Machine-learning estimates, not calculations

ML-predicted HSE06 gives Fe on Al's site next to Sc on Al's site in α-Al2O3 a fixed-charge binding energy (q = +2) of 0.15 eV.
surrogate HSE06 hybrid DFT gives Ca on B's site next to interstitial vanadium (V, which isn't a vacancy) in h-BN in P63/mmc a complex binding energy (Ca_{B}[1-] + vanadium_{i}[1+] → (Ca_{B}-vanadium_{i})[0], positive means attraction) of 2.34 eV.
ML-estimated HSE06 predicts that In hopping via vacancies in Si in Fd-3m (diamond-cubic, on Si's site, paired with a vacancy of Si, charge -2) has a long-range migration barrier of 2.19 eV.
surrogate HSE06 gives the Al_Si-Sb_Si pair in α-quartz SiO2 (remark: shallow levels aren't counted) a distance of the +1/0 level below the conduction band of 7.29 eV.
surrogate DFT-HSE06 gives interstitial Fe next to interstitial vanadium (V, which isn't a vacancy) in 4H-SiC in P63mc a pairing energy (neutral defects, energy cost of separating the pair) of 1.12 eV.
ML-estimated HSE06 predicts that W substituting for Ga and Si at a site normally held by Ga side by side in wurtzite GaN (remark: shallow levels aren't counted) has a CBM-referenced depth of ε(+2/+1) of 0.75 eV.
ML-estimated HSE06 predicts that K on Ga's site next to Y on Ga's site in zinc-blende GaAs (remark: shallow levels aren't counted) has a 0/-1 level, VBM-referenced of 0.51 eV.
ML-HSE06 predicts that Ni on Hf's site next to a vacancy of Hf in ferroelectric orthorhombic HfO2 (remark: shallow levels aren't counted) has a transition level below conduction band (-2/-3) of 3.9 eV.
ML-predicted HSE06 gives a single C atom replacing O directly beside the Sr_Be substitutional defect in bromellite (BeO) (remark: shallow levels aren't counted) a transition level for 0/-1 relative to the VBM of 4.88 eV.
surrogate HSE06 gives F replacing an As atom next to Sn replacing an In atom in In0.5Ga0.5As, with In and Ga in alternate (001) planes (the real alloy is mostly random) a reaction energy gain for F_As(0) + Sn_In(+1) + 2 e⁻ → F_As–Sn_In(-1) of 0.56 eV.
ML-HSE06 predicts that Ga on Zr's site next to interstitial Cu in monoclinic ZrO2 has a binding energy (positive if they attract) (Ga_Zr(-1) + Cu_i(-1) + e⁻ → Ga_Zr–Cu_i(-3)) of 0.58 eV.
estimated HSE06 predicts that Sb in place of one Ga atom beside Fe replacing a Ga atom in β-Ga2O3 has a binding energy when E_F lies at the conduction band's bottom of 0.09 eV.
ML-predicted HSE06 predicts that an arsenic atom occupying a nitrogen site paired with a scandium atom occupying an aluminum site in wurtzite AlN in P63mc (remark: shallow levels aren't counted) has a +3/+2 thermodynamic level (from VBM) of 0.55 eV.
surrogate HSE06 gives the Cl_Te-La_Zn pair in zinc-blende ZnTe (remark: shallow levels aren't counted) a ε(+2/0) referenced to the valence band edge of 1.33 eV.
estimated HSE06 gives Si on Mo's site next to Y on Mo's site in bulk 2H-MoS2 a binding energy (positive if they attract) (Si_Mo(-1) + Y_Mo(-1) → Si_Mo–Y_Mo(-2)) of 0.36 eV.
surrogate HSE06 predicts that Lu on Zn's site next to Se on O's site in wurtzite ZnO has a binding energy (positive if they attract) (Fermi level at the valence band's top) of -0.54 eV.